At the ML-r2SCAN+U level, Co2ZrGe4O12 [P4/nbm] shows an elastic stiffness C12 of 110 GPa. According to ML-DFT-r2SCAN, LiZn2InTe3Se [Cc] has an elastic stiffness C12 of 28 GPa. At the ML-DFT-r2SCAN level, Ba2CoCuN [P4/mmm] shows an elastic stiffness C12 of 20 GPa. According to ML-DFT-r2SCAN, intermetallic Sr2CoZn3Ga4 [P-4m2] has an elastic stiffness C12 of 22 GPa. At the ML-DFT-r2SCAN level, intermetallic Ni2RuZn4 [I4/mmm] shows an elastic stiffness C12 of 123 GPa. According to ML-DFT-r2SCAN, Rb5LaAg42BiPt2 [P63/mmc] has an elastic stiffness C12 of 44 GPa. At the ML-DFT-r2SCAN level, IrMn5 [Cmmm] shows an elastic stiffness C12 of 85 GPa. According to ML-DFT-r2SCAN, intermetallic La3Au4Ta2 [R-3m] has an elastic stiffness C12 of 79 GPa.